Estimated by a model fitted to DFT

We ran ML-r²SCAN+rVV10 on hexagonal Tc (10-10) grown on orthorhombic Ru5Si3 (110) and found that its W_sep is 4.76 J/m². When tetragonal Zr2Ni (211) grown on rhombohedral Bi (01-12) is calculated with ML-r²SCAN+rVV10, the W_sep is 2.48 J/m².